Estimates from a network trained on simulations (not calculations):

According to ML-r2SCAN meta-GGA, Be2PN3 in Pnma has an electronic contribution to the dielectric constant from r2SCAN of 4.29.
At the ML-r2SCAN and r2SCAN+rVV10 level, Sr4TeAsP in Fmm2 shows an electronic dielectric constant of 6.87.
At the ML-r2SCANh level, Sn9Ge3Mo2W6O36 in #5 shows an electronic dielectric constant of 5.18.
According to ML-r2SCAN meta-GGA, Ag7Li14Na3Sb7P in #19 has an electronic contribution to the dielectric constant from r2SCAN of 11.3.
According to ML-r2SCAN meta-GGA, HgZnAs4Se6O2 in #2 has an electronic dielectric constant of 7.17.
At the ML-r2SCAN+U and HSE06 level, NaNd2FeO6 in P21 shows an electronic dielectric constant of 5.05.
At the ML-r2SCAN+U and HSE06 level, chromium antimonate in #65 shows an electronic dielectric constant of 4.36.
According to ML-r2SCAN meta-GGA, AgAlSe2O8 in #12 has an electronic dielectric constant of 3.06.
At the ML-r2SCAN meta-GGA level, Cu3MgNa2K6O8 in #2 shows an electronic contribution to the dielectric constant from r2SCAN of 3.42.
At the ML-r2SCAN meta-GGA level, HfB4P2O13 in #15 shows an electronic contribution to the dielectric constant from r2SCAN of 3.03.
At the ML-HSE06 hybrid DFT level, CPN3 in #24 shows an electronic dielectric constant of 3.23.
According to ML-r2SCAN and r2SCAN+rVV10, Mg3CdSe4 in I-42m has an electronic dielectric constant of 4.69.